Machine-learning estimates for known or invented materials

Si23SnTe12Se36 (P-1), at 300 K | ML-DFT-r2SCAN | isotopically pure lattice thermal conductivity: 0.92 W/m-K
Na2HfSeS2 (C2/m), at 300 K | ML-r²SCAN+rVV10 | isotopically pure lattice thermal conductivity: 2.38 W/m-K
Be5Cu4Si21Ru10 (Cm) | ML-DFT-r2SCAN | modulus of rigidity (G): 110 GPa
Sc2Si2O7 (110) (thortveitite type) covered by Mg (0001) | ML-r²SCAN+rVV10 (remark: this method failed a lab check) | work of interfacial separation per unit area: 0.59 J m-2
amorphous Ta30P70 | ML-DFT-r2SCAN (remark: a learned potential made the glass) | ε_s: 18.9
monolayer ZrNCl on Zn(10-10) | ML-r²SCAN+rVV10 | unrelaxed W_sep: 0.29 J m-2
YPb2/diamond (110) stack | ML-r²SCAN with HSE06 band edges (remark: this method failed a lab check) | n-SBH: 4.14 eV
(114)-oriented LiAl2SbTe2 surface (I-4m2), from the bulk band edges | ML-DFT-HSE06 | ionization potential (IP): 5.55 eV